# Neural-network predictions for known or invented materials (not calculations)

Crystal & Space group & Case & Functional & Remark & Result \\
\hline
AlB2P3 & Cc, monoclinic & (131) slab & ML-r2SCAN+rVV10 & - & ionization energy 5.57 eV \\
CdZnTe2(110)–HfB2 interface & - & - & ML-DFT (r2SCAN) & - & interface energy 1.95 J/m² \\
C6H5K2LiO7 & P-1, triclinic & hydrogen vacancy defect (Vac_H) & ML-hybrid DFT (HSE06) & further charges may be stable & transition level above valence band (+1/0) 2.90 eV \\
Pt2TeSe4 & P-3, trigonal & - & ML-r2SCAN+rVV10 & - & estimated band gap 0.00 eV \\